# Machine-learning estimates for materials that may not exist (not calculations)

We ran ML-r²SCAN+rVV10 on Cmc2₁ K₂S₃(100) on a P2/c GdTaO₄(111̄) substrate and found that its interfacial dipole is -0.04 eV.
We ran ML-r²SCAN+rVV10 on Cmc2₁ Gd₃GaO₆(110) on an I4̄2d BeSnAs₂(100) substrate and found that its interfacial dipole is -1.73 eV.
When Fm3̄m Cu(110) on a F4̄3m ScPdSb(110) substrate is calculated with ML-r²SCAN+rVV10, the interfacial dipole is 0.42 eV.
When Ibam SiSe2(010) on Pnma KMgF3(001) is calculated with ML-r²SCAN+rVV10, the interfacial dipole is -0.23 eV.
When P4/nmm WO₃(001) on a Cmce Ta₃I₇(001) substrate is calculated with ML-r²SCAN+rVV10, the interfacial dipole is 1.16 eV.
When Pm3̄m YZn(110) on an Imma Zn₂SnO₄(100) [spinel (110)] substrate is calculated with ML-r²SCAN+rVV10, the interfacial dipole is -0.72 eV.
We ran ML-r²SCAN+rVV10 on Fm3̄m NaBr(100) on an Imma Zn₂SnO₄(001) [spinel (100)] substrate and found that its interfacial dipole is -0.14 eV.
We ran ML-r²SCAN+rVV10 on I4/m Ti5Te4(110) on Pnma SrCaGe(100) and found that its interfacial dipole is 1.50 eV.
When Pnnm FeAs₂(101) on a P2₁2₁2₁ BaSiO₃(001) substrate is calculated with ML-r²SCAN+rVV10, the interfacial dipole is 2.41 eV.
When R3̄m RbLaO₂(0001) on an I4₁/a BaWO₄(001) substrate is calculated with ML-r²SCAN+rVV10, the interfacial dipole is -0.61 eV.
We ran ML-r²SCAN+rVV10 on Fddd RuAl₂(111) on a Fm3̄m CaF₂(111) substrate and found that its interfacial dipole is 1.43 eV.
When R3̄c Al₂O₃(112̄3) on a P2₁/c TaON(100) substrate is calculated with ML-r²SCAN+rVV10, the interfacial dipole is -0.98 eV.